Machine-learned estimates follow: all values approximate what the named method would give, and none is a calculation or measurement. Some random noise has been added.

Turning to a pair made of substitutional chromium and a hydrogen interstitial in elemental silicon-I, the ML-estimated HSE06 E_bind (neutral defects, energy released on pairing) amounts to about 2.83 eV.
For a nearest-neighbor Fe_Si–H_Ge pair in zinc-blende SiGe (an ordered alloy), we find the ML-estimated HSE06 binding energy for neutral pair from neutral constituents (positive if bound) to be 2.3 eV.
Density functional theory with ML-estimated HSE06 puts the complex binding energy (positive = bound) for neutral defects for La on Ge's site next to Sb on Ge's site in diamond-cubic Ge (Fd-3m) at 1.64 eV.
[ML-estimated HSE06] The binding energy of the complex (neutral pair from neutral constituents, energy released on pairing) for Nb on Si's site next to interstitial Ni in diamond cubic Si (Fd-3m) is 0.86 eV.
This section concerns the Be-Ge pair (Be_Si–Ge_Si) in diamond cubic elemental silicon, whose binding energy of the complex (neutral defects, positive means attraction) in ML-estimated HSE06 is about 0.6 eV.
The ML-estimated HSE06 number for the interstitial binding energy (relative to the existing neutral cluster and a distant neutral interstitial, positive if bound) of interstitial Au trapped by a cluster of four Mg substituted next to a vacancy in silicon (Si) is 4.5 eV.
The ML-estimated HSE06 number for the cluster binding energy (isolated neutral vacancy and dopants minus the neutral cluster) of a single Si3GaV defect in diamond-cubic germanium (Fd3̄m, cubic) is 0.9 eV.
ML-estimated HSE06 | the Sb2V complex in diamond cubic Si (Fd-3m, #227) after capturing the Hf_i defect | interstitial binding energy (relative to the existing neutral cluster and a distant neutral interstitial, positive if bound) | 2.5 eV
Our ML-estimated HSE06 estimate of the incremental interstitial binding energy for the vanadium interstitial added to a vacant site bordered by three In in substitutional positions in diamond cubic silicon (Fd-3m) (remark: all defects neutral) is 1.2 eV.
In the case of the complex formed by a substitutional Ti atom and F in an interstitial position in diamond cubic Si, the binding energy of the complex for neutral defects (positive means attraction) from ML-estimated HSE06 is about 1.44 eV.
The table lists the ML-estimated HSE06 association energy (neutral defects, isolated defects minus complex) for the (N(i) + B(i)) complex in zinc-blende SiGe (an ordered alloy) as 3.2 eV.
For an extra B atom between lattice sites attached to a vacancy with three Zn on neighbouring lattice sites in diamond-cubic Ge (Fd-3m), the interstitial trapping energy (energy before capture minus energy after, neutral charge states throughout) at the ML-estimated HSE06 level of theory is 3.03 eV.
We report the ML-estimated HSE06 complex binding energy for neutral defects (positive if bound) for a substitutional Na atom adjacent to a substitutional Cl atom (Na_Si–Cl_Si) in Si-I as 3.7 eV.
Using ML-estimated HSE06, we find that the total complex binding energy (summed formation energies of the neutral constituents minus that of the neutral cluster) for a vacant site bordered by two Ge and two Sn in substitutional positions in diamond cubic elemental silicon (Fd-3m, no. 227) is 2.8 eV.
Question: For a vacancy whose nearest neighbours include three Mg in Si with vanadium at an interstitial site attached, what is the interstitial binding energy (relative to the existing neutral cluster and a distant neutral interstitial, positive if bound) in ML-estimated HSE06? Answer: 1.7 eV.
Evaluating the pairing energy (positive = bound) for neutral pair from neutral constituents for the bismuth–boron complex (Bi$_{Ge}$–B$_{Ge}$) in α-germanium with ML-estimated HSE06 gives about 1.3 eV.
System: interstitial O next to interstitial Pd in diamond cubic Si (Fd-3m); functional: ML-estimated HSE06; binding energy E_b (neutral pair from neutral constituents, > 0 is attractive): 0.6 eV.
